trigonal silicon monoselenide [No. 143] / ML-r²SCAN+rVV10 shifted to the HSE06 gap / ideal solar cell efficiency η (thickness L = 0.5 μm, direct absorption): 24 %